Surrogate-model predictions

{"formula": "Sn(100) on Si-ended Mo3Si(110) (A15 structure)", "xc": "surrogate r²SCAN+rVV10", "remark": "this method has passed no lab check, and failed one on pairs that react", "work of separation [J/m²]": 1.48}
{"formula": "α-Pt2Si (101) with a delafossite PtCoO2 (11-20) overlayer", "xc": "surrogate r²SCAN+rVV10", "work of separation [J/m²]": 2.02}
{"formula": "P4/mmm BaNb7O9(001) on Pm-3m VRh3(100)", "xc": "surrogate r²SCAN+rVV10", "work of separation [J/m²]": 2.07}
{"formula": "tetragonal BaHI (001) with a TiSi2 (111) [Fddd] overlayer", "xc": "surrogate r²SCAN+rVV10", "remark": "this method failed a lab check: work of separation", "work of separation [J/m²]": 0.3}
{"formula": "cubic Rb2TeCl6 (111) with a rhombohedral SmSI (0001) overlayer", "xc": "surrogate r²SCAN+rVV10", "work of separation [J/m²]": 0.17}
{"formula": "tetragonal ZrAl3 (001) with a cubic ErSb (100) overlayer", "xc": "surrogate r²SCAN+rVV10", "work of separation [J/m²]": 1.56}
{"formula": "P63/mmc Mg(10-11) on P63mc Ru7B3(10-10)", "xc": "surrogate r²SCAN+rVV10", "work of separation [J/m²]": 3.5}
{"formula": "rhombohedral RbTbSe2 (0001) with a trigonal Tm2O2S (0001) overlayer", "xc": "surrogate r²SCAN+rVV10", "work of separation [J/m²]": 0.23}
{"formula": "P6/mmm NdGa2(10-11) on Pmc21 AlInN2(100) [wurtzite (11-20)]", "xc": "surrogate r²SCAN+rVV10", "remark": "this method failed a lab check: work of separation", "work of separation [J/m²]": 2.23}
{"formula": "fcc Pd (110) with a hexagonal Sc5Si3 (0001) overlayer", "xc": "surrogate r²SCAN+rVV10", "work of separation [J/m²]": 5.1}
{"formula": "cubic NaCl (100) with a cubic YP (100) overlayer", "xc": "surrogate r²SCAN+rVV10", "remark": "this method failed a lab check: work of separation", "work of separation [J/m²]": 0.79}
{"formula": "Pm-3n W(111) on I41md NbAs(101)", "xc": "surrogate r²SCAN+rVV10", "work of separation [J/m²]": 4.6}
{"formula": "cubic SrHg (111) with a hexagonal Nb2AlC (0001) overlayer", "xc": "surrogate r²SCAN+rVV10", "work of separation [J/m²]": 2.26}
{"formula": "tetragonal Cr5B3 (112) with a trigonal IrGe4 (10-10) overlayer", "xc": "surrogate r²SCAN+rVV10", "work of separation [J/m²]": 4.06}
{"formula": "Hf(0001) on NbC(110) (rock salt structure)", "xc": "surrogate r²SCAN+rVV10", "remark": "this method has passed no lab check, and failed one on pairs that react", "work of separation [J/m²]": 4.96}
{"formula": "Pm-3n Nb3Au(100) on Pm-3m ThTe(110)", "xc": "surrogate r²SCAN+rVV10", "work of separation [J/m²]": 2.51}
{"formula": "tetragonal Na2HgO2 (001) with an orthorhombic BaI2 (100) overlayer", "xc": "surrogate r²SCAN+rVV10", "work of separation [J/m²]": 0.18}
{"formula": "Pm-3m SmRh(100) on Pm-3m TlCl(100)", "xc": "surrogate r²SCAN+rVV10", "remark": "this method failed a lab check: work of separation", "work of separation [J/m²]": 1.33}
{"formula": "Pnma Ni3B(010) on P63/mmc Hf2S(0001)", "xc": "surrogate r²SCAN+rVV10", "work of separation [J/m²]": 5.21}
{"formula": "cubic GaAs (100) with a rock-salt NdS (100) overlayer", "xc": "surrogate r²SCAN+rVV10", "remark": "this method failed a lab check: work of separation", "work of separation [J/m²]": 1.36}
{"formula": "orthorhombic Sr2Sn (100) with a cubic TiRu (111) overlayer", "xc": "surrogate r²SCAN+rVV10", "remark": "this method failed a lab check: work of separation", "work of separation [J/m²]": 2.08}
{"formula": "Pd (111) in contact with Mo-terminated A15-type Mo3Si (001)", "xc": "surrogate r²SCAN+rVV10", "remark": "this method has passed no lab check, and failed one on pairs that react", "work of separation [J/m²]": 4.15}
{"formula": "orthorhombic SrCaGe (100) with a tetragonal CrO2 (101) overlayer", "xc": "surrogate r²SCAN+rVV10", "remark": "this method failed a lab check: work of separation", "work of separation [J/m²]": 2.67}
{"formula": "rhombohedral CaSnF6 (01-12) with an AlB2-type YSi2 (10-11) overlayer", "xc": "surrogate r²SCAN+rVV10", "remark": "this method failed a lab check: work of separation", "work of separation [J/m²]": 0.75}
{"formula": "P63/mmc Be(0001) on P63mc ZnO(10-10)", "xc": "surrogate r²SCAN+rVV10", "remark": "this method failed a lab check: work of separation", "work of separation [J/m²]": 1.98}
{"formula": "rhombohedral CaCO3 (10-14) with a trigonal SiO2 (10-10) overlayer", "xc": "surrogate r²SCAN+rVV10", "work of separation [J/m²]": 2.04}
{"formula": "fcc Al (111) with a tetragonal Ta2Si (101) overlayer", "xc": "surrogate r²SCAN+rVV10", "work of separation [J/m²]": 3.53}
{"formula": "cubic ZrOS (110) with a hexagonal YB2 (11-20) overlayer", "xc": "surrogate r²SCAN+rVV10", "remark": "this method failed a lab check: work of separation", "work of separation [J/m²]": 2.37}
{"formula": "tetragonal LaOF (101) with a hexagonal AuSn (10-11) overlayer", "xc": "surrogate r²SCAN+rVV10", "remark": "this method failed a lab check: work of separation", "work of separation [J/m²]": 0.66}
{"formula": "rhombohedral CaGa2As2 (10-14) with a hexagonal SrAs (10-10) overlayer", "xc": "surrogate r²SCAN+rVV10", "work of separation [J/m²]": 0.96}
{"formula": "Be (0001) in contact with orthorhombic perovskite-type CaTiO3 (100)", "xc": "surrogate r²SCAN+rVV10", "remark": "this method failed a lab check: a work of adhesion's change between two substrates", "work of separation [J/m²]": 1.06}
{"formula": "cubic CsCl (110) with a PbFCl-type LaSF (001) overlayer", "xc": "surrogate r²SCAN+rVV10", "work of separation [J/m²]": 0.31}